| Compound | Space group | System | Theory | Remark | Acceptor ionization energy (0/1−) [eV] |
|---|---|---|---|---|---|
| cubic BP | F-43m, No. 216 | N replacing P (NP) | ML-r2SCAN with HSE06 band edges | further charges may be stable | 2.1 |